Estimates for ideal, clean interfaces

β-Co(111) on a full-Heusler Co2FeAl(111) substrate by ML-estimated r2SCAN+rVV10 → work of separation per unit area 4.44 J/m2
face-centered cubic Pb(100) on a tetragonal BaTiO3(100) substrate by ML-estimated r2SCAN+rVV10 (remark: this method failed a lab check: work of separation) → work of separation per unit area 0.63 J/m2